# Predictions of a model fitted to DFT for materials that may not exist (not simulated directly)

At the ML-r2SCAN level, Ti6NbCuMo16 (P2/m) shows a bulk modulus under hydrostatic loading of 218 GPa.

At the ML-r²SCAN+U level, Li$_{5}$Nb(PO$_{4}$)$_{2}$F$_{2}$ (P4/mmm, #123) shows a bulk modulus under hydrostatic loading of 86 GPa.

According to ML-r2SCAN, La3Al2Pt4 (C2/m) has a bulk modulus under hydrostatic loading of 91 GPa.

According to ML-r2SCAN, Sr3CaPt (Cm) has a bulk modulus under hydrostatic loading of 18 GPa.

According to ML-r2SCAN, Ba$_{4}$AuSn (C2/c, #15) has a bulk modulus under hydrostatic loading of 17 GPa.

According to ML-r²SCAN+U, V$_{2}$NiRhF$_{8}$ (P-1, #2) has a bulk modulus under hydrostatic loading of 77 GPa.

At the ML-r2SCAN level, Sr$_{3}$Ag$_{3}$Ga$_{8}$ (Immm, #71) shows a bulk modulus under hydrostatic loading of 60 GPa.

At the ML-r2SCAN level, EuCuW$_{2}$O$_{8}$ (P2/c, #13) shows a bulk modulus under hydrostatic loading of 98 GPa.

According to ML-r2SCAN, Y$_{5}$VAs$_{6}$ (P3m1, #156) has a bulk modulus under hydrostatic loading of 81 GPa.

At the ML-r2SCAN level, PrSi (Immm, #71) shows a bulk modulus under hydrostatic loading of 73 GPa.

According to ML-r2SCAN, FeMg$_{5}$Pd$_{6}$ (P2/m, #10) has a bulk modulus under hydrostatic loading of 114 GPa.

According to ML-r2SCAN, Ga$_{16}$Co$_{3}$Cu$_{8}$Pt (C2/m, #12) has a bulk modulus under hydrostatic loading of 114 GPa.

At the ML-r2SCAN level, HfZr$_{2}$Ir$_{2}$FeAl$_{3}$ (Amm2, #38) shows a bulk modulus under hydrostatic loading of 160 GPa.

At the ML-r2SCAN level, Mg9In2Cu (P4/mmm) shows a bulk modulus under hydrostatic loading of 46 GPa.

According to ML-r2SCAN, AlNbCo$_{6}$ (P4/mmm, #123) has a bulk modulus under hydrostatic loading of 185 GPa.

According to ML-r2SCAN, Ti$_{4}$AlGa$_{2}$ (Cmcm, #63) has a bulk modulus under hydrostatic loading of 120 GPa.

At the ML-r2SCAN level, Ti3SiC2 (P63/mmc) shows a bulk modulus under hydrostatic loading of 197 GPa.

At the ML-r2SCAN level, FeAgGe (P-62m, #189) shows a bulk modulus under hydrostatic loading of 104 GPa.

At the ML-r2SCAN level, Pd$_{4}$TaCo$_{3}$ (I4/mmm, #139) shows a bulk modulus under hydrostatic loading of 192 GPa.

According to ML-r²SCAN+rVV10, TlAu3S2 (P-3m1) has a bulk modulus under hydrostatic loading of 24 GPa.

At the ML-r2SCAN level, KP$_{3}$O$_{9}$ (Cc, #9) shows a bulk modulus under hydrostatic loading of 19 GPa.

According to ML-r2SCAN, F$_{6}$Mg$_{2}$Zn (Fmmm, #69) has a bulk modulus under hydrostatic loading of 89 GPa.

At the ML-r2SCAN level, YAg$_{2}$ (I4$_{1}$/amd, #141) shows a bulk modulus under hydrostatic loading of 79 GPa.

At the ML-r2SCAN level, BaRh2Ni2Si (P4/mmm) shows a bulk modulus under hydrostatic loading of 115 GPa.

According to ML-r2SCAN, La$_{2}$BeGa$_{2}$ (C2/m, #12) has a bulk modulus under hydrostatic loading of 53 GPa.

At the ML-r2SCAN level, SrGd$_{2}$ZnO$_{5}$ (I4/mcm, #140) shows a bulk modulus under hydrostatic loading of 134 GPa.

At the ML-r2SCAN level, Gd$_{2}$AlSbO$_{7}$ (Imma, #74) shows a bulk modulus under hydrostatic loading of 193 GPa.

At the ML-r²SCAN+rVV10 level, Zr8AsP3Te4 (Pmmm) shows a bulk modulus under hydrostatic loading of 101 GPa.

According to ML-r²SCAN+rVV10, Cd2TeS (P-4m2) has a bulk modulus under hydrostatic loading of 52 GPa.

At the ML-r²SCAN+U level, Sr8Y2Mn2Cu3Tc2O22 (P-1) shows a bulk modulus under hydrostatic loading of 125 GPa.

At the ML-r2SCAN level, BaRhAl$_{2}$ (Cmcm, #63) shows a bulk modulus under hydrostatic loading of 58 GPa.

According to ML-r2SCAN, SmCrN2 (P21/c) has a bulk modulus under hydrostatic loading of 165 GPa.